compound & space group & system & theory & remark & result \\
\hline
orthorhombic La3Pd4Sn6 & Pnma & - & ML-DFT (r2SCAN) & - & bulk modulus 87 GPa \\
SrAg2SnSe4 & I222 & Ag on Sr's site & ML-hybrid DFT (HSE06) & further charges may be stable & transition level above valence band (0/-1) 0.0 eV \\
orthorhombic Ga3Ni2BN4O18 & Immm & - & ML-r²SCAN+U and HSE06 & - & electronic permittivity 2.9 \\
tetragonal YAuF6 & P4/ncc & antisite yttrium on the fluorine sublattice (Y(F)), growth conditions giving the lowest defect formation energy & ML-r²SCAN with HSE06 band edges & further charges may be stable & formation energy with Fermi level in mid gap 5.4 eV \\
amorphous TeTiSiGaOx (Te:Ti:Si:Ga = 32:27:23:18) & - & - & ML-r²SCAN+rVV10 & a learned potential made the glass & formation energy -2.3 eV/atom \\
triclinic Ta2CdAs2O11 & P-1 & sulfur at an interstitial site (S(i)) & an ML model of the study of a defect (r²SCAN, against HSE06's band edges) & further charges may be stable & defect's formation energy in mid-gap, under the growth that favours it 2.8 eV \\
amorphous S70Ta30 oxynitride with 23% N & - & - & ML-DFT (r2SCAN) & a learned potential made the glass & predicted gap with tail states 2.4 eV \\
CaSi(BO3)2 & R-3 & Li on Ca's site & ML-hybrid DFT (HSE06) & further charges may be stable & transition level above valence band (0/-1) 0.9 eV \\
P-6m2 MoP(10-10) on Pm-3m Mg3NF3(100) & - & - & ML-r²SCAN+rVV10 with HSE06 band edges & this method failed a lab check & electron barrier 2.7 eV \\
Cu2O(110) [Pn-3m] grown on Sb2Te2Se(0001) [R-3m] & - & - & ML-r²SCAN+rVV10 & this method failed a lab check & work of separation 0.9 J/m² \\
V(110) on PbO(001) (litharge structure) & - & - & ML-r²SCAN+rVV10 with HSE06 band edges & - & electron barrier 0.5 eV \\
tetragonal Ti6CuGa & P-4m2 & - & ML-DFT (r2SCAN) & - & plasma frequency 2.4 eV \\
AgAlS2(101) [I-42d] grown on CaNb2O4(010) [Pbcm] & - & - & ML-r²SCAN+rVV10 & this method failed a lab check & work of separation 1.0 J/m² \\
tetragonal ThIr2Si2 & P4/nmm & - & ML-DFT (r2SCAN) & - & formation energy -1.2 eV/atom \\
ZrH2(101) [I4/mmm] grown on Si(111) [Fd-3m] & - & - & ML-r²SCAN+rVV10 & this method failed a lab check & work of separation 2.4 J/m² \\
orthorhombic Ca2Ge(PO4)2 & Amm2 & - & ML-r²SCAN+U & - & formation energy -2.8 eV/atom \\